Estimates for ideal, clean interfaces

Within estimated r2SCAN+rVV10, 1:2 ordered perovskite Ba3MgNb2O9(10-12) on cubic CdS(110) is found to have a work of separation of 0.8 J/m².